About these data: all values are estimated by a machine-learned model of the named method and are neither calculated nor measured. Some random noise has been added.

This section concerns the Cd(Si)–P(Ge) center in zinc-blende Si0.5Ge0.5 (ordered arrangement of the alloy atoms), whose binding energy (positive if they attract) (between neutral defects) in ML-HSE06 is 1.60 eV.
Going by ML-r²SCAN, the best-site segregation energy (interface minus semiconductor interior) for silver at an interstitial site at the interface between a-Tb₂O₃ and Si(100) (remark: an idealized interface; a learned potential made the glass) should be about -1.7 eV.
Result for a Hf-for-Ge substitution neighboring a Ti-for-Ge substitution (Hf(Ge)–Ti(Ge)) in quartz-type GeO2, ML-HSE06 level, binding energy (positive if they attract) (between neutral defects): about 0.6 eV.
Method: ML-HSE06; property: Eb (neutral pair from neutral constituents, energy cost of separating the pair); structure: the Fe interstitial paired with Ge-site vanadium in zinc-blende Si0.5Ge0.5 (an ordered alloy); value: 1.62 eV.
The value we adopt for the ML-r²SCAN segregation energy per atom (most stable interface position minus a position inside the semiconductor) of one selenium atom in place of a host Si atom at the junction of V₃Pd and Si(110) (remark: an idealized interface) is about -2.24 eV.
For the separation energy per unit area (after relaxation, impurity kept on the side that minimizes the energy) of Cu(001) on α-MoB-structured MoB(112) with 3.9 titanium atoms per square nanometre between them (remark: this method has passed no lab check, and failed one on pairs that react), ML-r²SCAN+rVV10 yields about 4.2 J m⁻².
According to ML-r²SCAN, the segregation energy per dopant atom for an extra hydrogen atom between lattice sites placed at the a-HfO₂-on-Si(100) interface (remark: an idealized interface; a learned potential made the glass) equals about -1.58 eV.
If ML-r²SCAN is used for a layer of RuAl(110) on a substrate of Al₂O₃(100) (β-gallia type) with 5.1e14 atoms/cm² of phosphorus sandwiched between them (remark: not checked against measurements), the resulting relaxed work of adhesion is 0.0 J m⁻².
Note that the ML-r²SCAN dopant segregation energy (best interface site relative to the semiconductor interior, negative if the interface is preferred) for a single titanium interstitial located at the SiGe(100)/HfSi (FeB type) boundary (remark: an idealized interface) is -2.3 eV.
As for a layer of Ni(111) on a substrate of ZrO₂(001) (baddeleyite type) with a sheet density of 6.2e14 oxygen atoms per cm² sandwiched between them (remark: this method failed a lab check: a work of adhesion's change between two substrates), the work of separation with ML-r²SCAN+rVV10 comes out at 1.4 J m⁻².
Next is the Re_Zn-Si_Se complex in zinc-blende SeZn (F-43m), where ML-HSE06 puts the E_b (neutral defects, isolated defects minus complex) at 3.5 eV.
The ML-HSE06 data give the binding energy (positive = bound) for neutral pair from neutral constituents for a substitutional hydrogen impurity adjacent to a substitutional indium impurity in cubic diamond (carbon) as about 6.57 eV.
If ML-r²SCAN is used for Ta₅Si₃ on Ge(100) with the Zn_Ge substitutional defect at the interface (remark: an idealized interface), the resulting energy of segregation (dopant at the optimal interface site minus dopant in the semiconductor) is -1.2 eV.
